Estimated by a model fitted to DFT

Formula; Space group; System; Theory; Remark; Result
h-BN; P63/mmc; complex of substitutional C on the B sublattice and Cl in place of one N atom; ML-predicted HSE06; -; binding energy of the pair in charge state +3 -2.03 eV
aluminum nitride; -; vanadium diffusing interstitially, +3 charge state; estimated r2SCAN; -; migration barrier 2.01 eV
diamond; -; Ti on C's site next to interstitial Ni; estimated HSE06; -; pair binding energy for a Fermi level at the conduction band's bottom 1.53 eV
Hf0.5Zr0.5O2 in hafnia's polar orthorhombic form, with Hf and Zr in alternate (001) planes; -; Ca_Hf-Y_Zr pair; estimated HSE06; -; binding energy (Fermi level at the host's own trapped hole's level) 0.8 eV
yttrium oxide fluoride; R-3m; interstitial vanadium diffusion, rhombohedral, 5+ charge state; ML-predicted HSE; -; migration barrier 2.27 eV
HfSiO4; I41/amd; Al_Hf-Cu_i complex; ML-HSE06; -; binding energy, neutral complex from neutral partners 6.6 eV
litharge-type SnO; -; Ge on Sn's site next to K on Sn's site; estimated HSE06; -; binding energy (positive if they attract) (Ge_Sn(0) + K_Sn(-1) → Ge_Sn–K_Sn(-1)) 0.15 eV
CaF2; -; K in interstitial configuration in the +1 charge state, fluorite-type; ML-r2SCAN; -; migration barrier 2.05 eV
zinc-blende InP; F-43m; Be on In's site next to Ta on In's site; surrogate HSE06; shallow levels aren't counted; energy of the +1/0 transition above the valence band top 1.23 eV
GeO2; P3121; interstitial C atoms carrying total charge 0, α-quartz; ML-estimated r2SCAN; -; energy barrier for diffusion (excluding formation) 2.38 eV
3C-SiC; F-43m; vacancy left by a missing C atom immediately neighbouring the Ag_C substitutional defect; ML-HSE06; -; binding energy (positive if they attract) (between neutral defects) 4.33 eV
periclase (MgO); -; Na substituting for Mg adjacent to Fe substituting for Mg; surrogate HSE06; -; reaction energy gain for Fe_Mg(+1) + Na_Mg(-1) → Fe_Mg–Na_Mg(0) 0.52 eV
alpha-Al2O3; -; single Ga atom replacing O directly beside one P atom in place of a host Al atom; ML-predicted HSE06; -; pair binding energy for a Fermi level at mid-gap 3.07 eV
bixbyite Sc2O3; -; Li_i-Ni_i complex; ML-predicted HSE06; -; binding energy (positive if they attract) (Li_i(+1) + Ni_i(+1) → Li_i–Ni_i(+2)) -0.18 eV
hexagonal La2O3; -; nearest-neighbor pair of cadmium substituting for lanthanum and aluminum on the lanthanum site; ML-predicted HSE06; -; binding energy of the +1 complex 0.46 eV
monoclinic HfO2; -; W on the Hf sublattice in the first coordination shell of a single Ti atom replacing Hf; ML-estimated HSE06; -; charge-conserving binding energy for Ti_Hf(0) + W_Hf(+1) → Ti_Hf–W_Hf(+1) 0.1 eV
tetragonal ZrO2; -; C atom at an interstitial site in charge state +2; estimated HSE06; -; kinetic barrier to long-range diffusion 1.32 eV
wurtzite GaN; -; single Ba atom replacing Ga and the N monovacancy on neighbouring sites; estimated HSE06; -; energy released by the reaction Ba_Ga(-1) + v_N(+1) → Ba_Ga–v_N(0) 2.11 eV
BeO; P63mc; Na migration by the vacancy mechanism, wurtzite, on Be's site, paired with a vacancy of Be, charge -3; ML-r2SCAN; -; migration enthalpy 2.21 eV
Si; Fd-3m; vacancy-assisted Be on Si sites (with V_Si), q = -2, diamond-cubic; ML-estimated r2SCAN; -; migration barrier 1.66 eV
cubic Y2O3; Ia-3; germanium atom occupying an yttrium site paired with antimony in place of one yttrium atom; ML-estimated HSE06; -; binding energy (attraction positive) for Ge_Y(-1) + Sb_Y(-2) → Ge_Y–Sb_Y(-3) 0.28 eV
zinc-blende ZnSe; -; Be_Zn substitution paired with an In atom occupying a Zn site; ML-estimated HSE06; -; binding energy (positive if they attract) (between neutral defects) 0.1 eV
zircon-type ZrSiO4; -; nearest-neighbour configuration of a single Be atom replacing Si and one Na atom in an interstitial position; ML-HSE06; shallow levels aren't counted; E(+1/0) − E_VBM 0.99 eV
zinc-blende GaP; -; Hf in interstitial configuration [+1]; estimated HSE06; -; activation energy for migration 2.06 eV
rutile SnO2; -; +2 state of interstitial Ti; estimated r2SCAN; -; kinetic barrier to long-range diffusion 1.4 eV
zinc-blende ZnS; -; Pd_int(+2); estimated HSE06; -; rate-limiting migration barrier 0.79 eV
Ge; -; interstitial Sb atoms [-1], diamond-cubic; ML-r2SCAN; -; migration barrier 0.92 eV
CoSi2; Fm-3m; Sr migration by the vacancy mechanism, fluorite-type, on Co's site, paired with a vacancy of Co; estimated r2SCAN; -; migration barrier 3.09 eV
bulk 2H-MoS2; -; Ag on Mo's site next to interstitial O; ML-estimated HSE06; -; fixed-charge binding energy for Ag_Mo(-1) + O_i(0) → Ag_Mo–O_i(-1) 0.27 eV
wurtzite ZnO; -; mobile interstitial N [-1]; surrogate r2SCAN; -; energy barrier for diffusion (excluding formation) 1.54 eV
cubic BAs; F-43m; Cl_As substitutional defect directly beside an extra Fe atom between lattice sites; estimated HSE06; -; binding energy of the complex formed via Cl_As(+1) + Fe_i(0) → Cl_As–Fe_i(+1) 0.63 eV
crystalline InGaZnO4, with Ga and Zn ordered in rows; -; Ag in place of one In atom paired with Al on the In site; surrogate HSE06; shallow levels aren't counted; location of ε(+1/0) above the valence band edge 0.37 eV